Surrogate-model predictions

Zr on Ga's site next to interstitial Be in wurtzite GaN was studied in ML-predicted HSE06, where its neutral-state association energy equals -0.08 eV.

Nb on Si's site next to interstitial C in 4H-SiC (P63mc) was studied in ML-predicted HSE06, where its equilibrium binding energy at mid-gap equals 1.6 eV.

Within estimated HSE06, Zn on the Zr sublattice immediately neighbouring a single Na atom replacing Hf in Hf0.5Zr0.5O2 in hafnia's polar orthorhombic form, with Hf and Zr in alternate (001) planes is found to have a binding energy (positive if they attract) (Na_Hf(-1) + Zn_Zr(-2) → Na_Hf–Zn_Zr(-3)) of 0.51 eV.

A complex of Nb substituting for Hf and the Ni interstitial at nearest-neighbour separation in monoclinic HfO2 was studied in surrogate HSE06 (remark: shallow levels aren't counted), where its transition level above valence band (-1/-2) equals 5.48 eV.

Within surrogate HSE06, P on Ga's site next to Si on Ga's site in β-Ga2O3 is found to have a charge-conserving binding energy for P_Ga(+2) + Si_Ga(+1) → P_Ga–Si_Ga(+3) of -0.48 eV.

As on O's site next to Li on Si's site in alpha-quartz SiO2 was studied in ML-predicted HSE06, where its binding energy with the Fermi level at the valence band's top equals 8.56 eV.

N on O's site next to S on O's site in α-Al2O3 (R-3c) was studied in ML-HSE06, where its energy gain upon N_O(+3) + S_O(+2) → N_O–S_O(+5) equals 0.34 eV.

Within ML-r2SCAN, W(i)^+3 in monoclinic ZrO2 is found to have a migration barrier of 2.65 eV.

Within estimated HSE06, the nearest-neighbour configuration of one S atom in place of a host As atom and Ge occupying one Ga site in zinc-blende GaAs (F-43m) is found to have a binding energy of the complex formed via Ge_Ga(+1) + S_As(+1) → Ge_Ga–S_As(+2) of -0.58 eV.

Within ML-predicted HSE06, a complex of Ge in place of one Hf atom and a Fe atom at an interstitial site in hafnon, HfSiO4 is found to have a binding energy for Ge_Hf(0) + Fe_i(+3) → Ge_Hf–Fe_i(+3) of 0.87 eV.

A vacant Ga site beside Ca substituting for Ga in crystalline InGaZnO4, with Ga and Zn ordered in rows was studied in ML-estimated HSE06, where its pair binding energy (Ca_Ga(-1) + v_Ga(-3) → Ca_Ga–v_Ga(-4)) equals -0.86 eV.

The C_Ti-Be_i complex in anatase TiO2 was studied in ML-estimated HSE06, where its binding energy of the complex formed via C_Ti(0) + Be_i(+2) + 2 e⁻ → C_Ti–Be_i(0) equals 1.23 eV.